Estimated by a model fitted to DFT

ML-estimated r2SCAN+rVV10 predicts that Pm-3m Ti3AlN(110) on P4132 Mo3Al2C(110) has a work of interfacial separation of 4.66 J/m2.
ML-estimated r2SCAN+rVV10 gives the Pca2_1 PtGeSe(010)/Fm-3m MgO(100) interface a work of interfacial separation of 0.45 J/m2.
ML-estimated r2SCAN+rVV10 gives the I4/mmm WSi2(001)/Pnnm PtO2(010) interface (remark: this method failed a lab check: work of separation) a work of interfacial separation of 3.81 J/m2.
ML-estimated r2SCAN+rVV10 predicts that the SrO-terminated SrTiO3(001)–Re(0001) interface (remark: this method failed a lab check: a work of adhesion's change between two substrates) has a work of separation (WoS) of 0.82 J/m2.
ML-estimated r2SCAN+rVV10 predicts that the Fm-3m NaBr(100)/Fm-3m BaS(100) interface has a work of interfacial separation of 0.29 J/m2.
ML-estimated r2SCAN+rVV10 predicts that Im-3m Cr(100) on Fm-3m CdO(100) (remark: this method failed a lab check: work of separation) has a work of interfacial separation of 1.98 J/m2.
ML-estimated r2SCAN+rVV10 gives the I4/mmm Pt2Si(100)/P6_3/m Nb3Se4(10-10) interface a work of interfacial separation of 1.61 J/m2.
ML-estimated r2SCAN+rVV10 gives C2/m Nb6C5(110) on Im-3m Mo(100) a work of interfacial separation of 4.28 J/m2.